formula; space group; theory; formation energy [eV/atom]
HfAu4Sb4; Pmn21; ML-DFT (r2SCAN); -0.18